Estimated by a model fitted to DFT

polar orthorhombic HfO2 (space group Pca21), complex of silicon replacing hafnium and phosphorus replacing hafnium / ML-hybrid DFT (HSE06) / binding energy (positive if they attract) (between neutral defects) 0.74 eV
InGaZnO4 (space group P2/m), complex of antimony replacing gallium and beryllium replacing zinc, ordered mixed crystal / ML-predicted hybrid DFT (HSE06) / binding energy (positive if they attract) (Fermi level at the valence band's top) -0.14 eV
hexagonal La2O3 (space group P-3m1), complex of phosphorus replacing oxygen and carbon replacing oxygen / ML-predicted hybrid DFT (HSE06) / binding energy (positive if they attract) (C_O(0) + P_O(-1) → C_O–P_O(-1)) 1.69 eV
monoclinic Ga2O3, complex of tellurium replacing oxygen and indium replacing gallium / surrogate hybrid DFT (HSE06) / binding energy (positive if they attract) (between neutral defects) -0.04 eV
m-ZrO2, complex of the manganese interstitial and the iron interstitial / surrogate hybrid DFT (HSE06) / binding energy (positive if they attract) (Fe_i(+2) + Mn_i(+2) → Fe_i–Mn_i(+4)) -0.41 eV
4H-SiC (space group P63mc), Ga on Si's site next to interstitial K / estimated hybrid DFT (HSE06) / binding energy (positive if they attract) (Fermi level at the valence band's top) 0.45 eV
GaN, complex of oxygen replacing nitrogen and niobium replacing gallium / surrogate hybrid DFT (HSE06) / binding energy (positive if they attract) (Nb_Ga(0) + O_N(+1) → Nb_Ga–O_N(+1)) 0.29 eV
2H-WSe2 (space group P63/mmc), complex of silicon replacing selenium and lithium replacing tungsten / estimated hybrid DFT (HSE06) / binding energy (positive if they attract) (Li_W(0) + Si_Se(0) → Li_W–Si_Se(0)) 1.7 eV
wurtzite ZnO (space group P63mc), Li on Zn's site next to P on O's site / ML-predicted hybrid DFT (HSE06) / binding energy (positive if they attract) (Li_Zn(-1) + P_O(0) → Li_Zn–P_O(-1)) 0.33 eV
C (space group Fd-3m), interstitial Fe next to interstitial O / ML-predicted hybrid DFT (HSE06) / binding energy (positive if they attract) (Fermi level at mid-gap) 1.68 eV
zinc-blende InP (space group F-43m), Se on P's site next to Sr on In's site / ML-predicted hybrid DFT (HSE06) / binding energy (positive if they attract) (between neutral defects) 1.89 eV
romarchite (SnO), complex of the manganese interstitial and magnesium replacing tin / estimated hybrid DFT (HSE06) / binding energy (positive if they attract) (Mg_Sn(0) + Mn_i(+1) → Mg_Sn–Mn_i(+1)) 1.8 eV